Estimated by a model fitted to DFT

ML-r²SCAN+rVV10 gives orthorhombic Zr2Se(010) deposited on trigonal La2O2Se(0001) (remark: this method failed a lab check: work of separation) an ideal work of separation of 1.44 J m⁻². ML-r²SCAN+rVV10 gives tetragonal YB4(100) deposited on hexagonal TaSi2(0001) an ideal work of separation of 2.94 J m⁻². ML-r²SCAN+rVV10 gives cubic YZn(100) deposited on cubic Cr(111) an ideal work of separation of 3.25 J m⁻². ML-r²SCAN+rVV10 gives Fm-3m Ag(110) on P-3m1 Nd2O3(01-11) (remark: this method failed a lab check: work of separation) an ideal work of separation of 0.87 J m⁻². ML-r²SCAN+rVV10 predicts that Pnma NiGe(001) on I-42m NiSi3P4(100) (remark: this method failed a lab check: work of separation) has an ideal work of separation of 2.02 J m⁻². ML-r²SCAN+rVV10 gives trigonal Co2AlSi2(11-20) deposited on cubic Pd(100) an ideal work of separation of 4.07 J m⁻². ML-r²SCAN+rVV10 gives Cc Cu2GeS3(010) on F-43m CdS(110) an ideal work of separation of 0.46 J m⁻². ML-r²SCAN+rVV10 gives cubic Xe(111) deposited on orthorhombic MoO3(100) an ideal work of separation of 0.14 J m⁻². ML-r²SCAN+rVV10 predicts that the YB6(111)–Ti(0001) interface (remark: this method has passed no lab check, and failed one on pairs that react) has an ideal work of separation of 3.88 J m⁻². ML-r²SCAN+rVV10 gives Cmcm CaSO4(100) on P-3m1 HfS2(0001) an ideal work of separation of 0.25 J m⁻². ML-r²SCAN+rVV10 gives orthorhombic PtGe(011) deposited on cubic Ag(110) an ideal work of separation of 1.79 J m⁻². ML-r²SCAN+rVV10 predicts that cubic Sc3InN(100) deposited on cubic NdTe(100) has an ideal work of separation of 1.82 J m⁻².